InAs$_{0.9375}$Sb$_{0.0625}$/In$_{0.9375}$Ga$_{0.0625}$As$_{0.8125}$Sb$_{0.1875}$ heterojunction, (001) orientation, at the in-plane lattice constant of GaSb; ML-HSE06 + SOC (remark: this method failed a lab check); valence band lineup (InAs$_{0.9375}$Sb$_{0.0625}$ measured from In$_{0.9375}$Ga$_{0.0625}$As$_{0.8125}$Sb$_{0.1875}$) -0.1 eV
Hg$_{0.4375}$Cd$_{0.5625}$S$_{0.0625}$Se$_{0.9375}$/Hg$_{0.625}$Cd$_{0.375}$Te heterojunction, (001) orientation, at the in-plane lattice constant of ZnTe; ML-HSE06 + SOC (remark: this method failed a lab check); valence band lineup (Hg$_{0.4375}$Cd$_{0.5625}$S$_{0.0625}$Se$_{0.9375}$ measured from Hg$_{0.625}$Cd$_{0.375}$Te) -0.9 eV
In$_{0.75}$Al$_{0.25}$As$_{0.25}$P$_{0.75}$/AlAs$_{0.8125}$Sb$_{0.1875}$ heterojunction, (110) orientation, at the in-plane lattice constant of GaAs; ML-HSE06 + SOC (remark: this method failed a lab check); valence band lineup (In$_{0.75}$Al$_{0.25}$As$_{0.25}$P$_{0.75}$ measured from AlAs$_{0.8125}$Sb$_{0.1875}$) -0.1 eV
GaAs$_{0.9375}$Sb$_{0.0625}$/Si heterojunction, (001) orientation, at the in-plane lattice constant of AlAs$_{0.9375}$P$_{0.0625}$; ML-HSE06 + SOC (remark: this method failed a lab check); valence band lineup (GaAs$_{0.9375}$Sb$_{0.0625}$ measured from Si) 0.2 eV
Zn$_{0.375}$Cd$_{0.625}$S$_{0.4375}$Te$_{0.5625}$/CdSe heterojunction, (001) orientation, at the in-plane lattice constant of Zn$_{0.375}$Cd$_{0.625}$Te; ML-HSE06 + SOC (remark: this method failed a lab check); valence band lineup (Zn$_{0.375}$Cd$_{0.625}$S$_{0.4375}$Te$_{0.5625}$ measured from CdSe) 0.4 eV
Hg0.5Cd0.5S/Al0.3125Ga0.6875As0.5Sb0.5 on InP(001); ML-HSE06 + SOC (remark: this method failed a lab check); valence band lineup (Hg$_{0.5}$Cd$_{0.5}$S measured from Al$_{0.3125}$Ga$_{0.6875}$As$_{0.5}$Sb$_{0.5}$) -1.1 eV
In0.4375Ga0.5625As/In0.5Al0.5As on InP(001); ML-HSE06 + SOC (remark: this method failed a lab check); valence band lineup (In$_{0.4375}$Ga$_{0.5625}$As measured from In$_{0.5}$Al$_{0.5}$As) 0.3 eV
In$_{0.4375}$Ga$_{0.5625}$As/InAs$_{0.125}$P$_{0.875}$ heterojunction, (001) orientation, at the in-plane lattice constant of InP; ML-HSE06 + SOC (remark: this method failed a lab check); valence band lineup (In$_{0.4375}$Ga$_{0.5625}$As measured from InAs$_{0.125}$P$_{0.875}$) 0.4 eV
In0.75Al0.1875Ga0.0625As0.75Sb0.25/In0.4375Al0.5625As on In0.1875Al0.8125P(110); ML-HSE06 + SOC (remark: this method failed a lab check); valence band lineup (In$_{0.75}$Al$_{0.1875}$Ga$_{0.0625}$As$_{0.75}$Sb$_{0.25}$ measured from In$_{0.4375}$Al$_{0.5625}$As) 0.7 eV
Zn$_{0.625}$Mg$_{0.375}$S$_{0.9375}$Te$_{0.0625}$/In$_{0.25}$Al$_{0.75}$As heterojunction, (110) orientation, at the in-plane lattice constant of GaAs$_{0.375}$P$_{0.625}$; ML-HSE06 + SOC (remark: this method failed a lab check); valence band lineup (Zn$_{0.625}$Mg$_{0.375}$S$_{0.9375}$Te$_{0.0625}$ measured from In$_{0.25}$Al$_{0.75}$As) -1.4 eV
InP/Si$_{0.125}$Ge$_{0.875}$ heterojunction, (001) orientation, at the in-plane lattice constant of GaAs; ML-HSE06 + SOC (remark: this method failed a lab check); valence band lineup (InP measured from Si$_{0.125}$Ge$_{0.875}$) -0.7 eV
In0.5Ga0.5As/GaAs0.25Sb0.75 on GaAs(001); ML-HSE06 + SOC (remark: this method failed a lab check); valence band lineup (In$_{0.5}$Ga$_{0.5}$As measured from GaAs$_{0.25}$Sb$_{0.75}$) -0.7 eV
Al$_{0.9375}$Ga$_{0.0625}$As$_{0.5}$P$_{0.5}$/In$_{0.1875}$Ga$_{0.8125}$As$_{0.9375}$Sb$_{0.0625}$ heterojunction, (001) orientation, at the in-plane lattice constant of InP; ML-HSE06 + SOC (remark: this method failed a lab check); valence band lineup (Al$_{0.9375}$Ga$_{0.0625}$As$_{0.5}$P$_{0.5}$ measured from In$_{0.1875}$Ga$_{0.8125}$As$_{0.9375}$Sb$_{0.0625}$) -0.6 eV
In$_{0.5}$Ga$_{0.5}$As/In$_{0.3125}$Al$_{0.5}$Ga$_{0.1875}$P heterojunction, (110) orientation, at the in-plane lattice constant of GaAs; ML-HSE06 + SOC (remark: this method failed a lab check); valence band lineup (In$_{0.5}$Ga$_{0.5}$As measured from In$_{0.3125}$Al$_{0.5}$Ga$_{0.1875}$P) 0.9 eV
In$_{0.5}$Ga$_{0.5}$As$_{0.9375}$Sb$_{0.0625}$/In$_{0.1875}$Al$_{0.75}$Ga$_{0.0625}$As$_{0.6875}$Sb$_{0.3125}$ heterojunction, (110) orientation, at the in-plane lattice constant of InP; ML-HSE06 + SOC (remark: this method failed a lab check); valence band lineup (In$_{0.5}$Ga$_{0.5}$As$_{0.9375}$Sb$_{0.0625}$ measured from In$_{0.1875}$Al$_{0.75}$Ga$_{0.0625}$As$_{0.6875}$Sb$_{0.3125}$) 0.1 eV
Si$_{0.5}$Ge$_{0.4375}$Sn$_{0.0625}$/Si$_{0.6875}$Ge$_{0.3125}$ heterojunction, (110) orientation, at the in-plane lattice constant of Si$_{0.75}$Ge$_{0.25}$; ML-HSE06 + SOC (remark: this method failed a lab check); valence band lineup (Si$_{0.5}$Ge$_{0.4375}$Sn$_{0.0625}$ measured from Si$_{0.6875}$Ge$_{0.3125}$) 0.4 eV
Al$_{0.5625}$Ga$_{0.4375}$Sb/In$_{0.0625}$Al$_{0.9375}$As$_{0.375}$Sb$_{0.625}$ heterojunction, (001) orientation, at the in-plane lattice constant of InP$_{0.375}$Sb$_{0.625}$; ML-HSE06 + SOC (remark: this method failed a lab check); valence band lineup (Al$_{0.5625}$Ga$_{0.4375}$Sb measured from In$_{0.0625}$Al$_{0.9375}$As$_{0.375}$Sb$_{0.625}$) 0.2 eV
In$_{0.3125}$Ga$_{0.6875}$As$_{0.75}$P$_{0.25}$/GaAs heterojunction, (001) orientation, at the in-plane lattice constant of GaAs; ML-HSE06 + SOC (remark: this method failed a lab check); valence band lineup (In$_{0.3125}$Ga$_{0.6875}$As$_{0.75}$P$_{0.25}$ measured from GaAs) 0.0 eV
AlAs/GaAs$_{0.4375}$P$_{0.5625}$ heterojunction, (001) orientation, at the in-plane lattice constant of InP; ML-HSE06 + SOC (remark: this method failed a lab check); valence band lineup (AlAs measured from GaAs$_{0.4375}$P$_{0.5625}$) -0.5 eV
In0.5Al0.5As/Al0.5Ga0.5As0.875Sb0.125 on In0.375Al0.625As(001); ML-HSE06 + SOC (remark: this method failed a lab check); valence band lineup (In$_{0.5}$Al$_{0.5}$As measured from Al$_{0.5}$Ga$_{0.5}$As$_{0.875}$Sb$_{0.125}$) -0.2 eV
GaAs0.1875P0.8125/Si0.8125Ge0.125Sn0.0625 on Cd0.625Mg0.375S(110); ML-HSE06 + SOC (remark: this method failed a lab check); valence band lineup (GaAs$_{0.1875}$P$_{0.8125}$ measured from Si$_{0.8125}$Ge$_{0.125}$Sn$_{0.0625}$) -0.3 eV
GaAs/Zn$_{0.6875}$Mg$_{0.3125}$Se heterojunction, (001) orientation, at the in-plane lattice constant of GaAs; ML-HSE06 + SOC (remark: this method failed a lab check); valence band lineup (GaAs measured from Zn$_{0.6875}$Mg$_{0.3125}$Se) 1.2 eV
Al$_{0.125}$Ga$_{0.875}$N/In$_{0.25}$Al$_{0.5625}$Ga$_{0.1875}$Sb heterojunction, (0001) orientation, at the in-plane lattice constant of Mg$_{0.375}$Zn$_{0.625}$O; ML-HSE06 + SOC (remark: this method failed a lab check); valence band lineup (Al$_{0.125}$Ga$_{0.875}$N measured from In$_{0.25}$Al$_{0.5625}$Ga$_{0.1875}$Sb) -1.8 eV
Si$_{0.21875}$Ge$_{0.78125}$/Ge$_{0.90625}$Sn$_{0.09375}$ heterojunction, (001) orientation, at the in-plane lattice constant of Si; ML-HSE06 + SOC (remark: this method failed a lab check); valence band lineup (Si$_{0.21875}$Ge$_{0.78125}$ measured from Ge$_{0.90625}$Sn$_{0.09375}$) -0.4 eV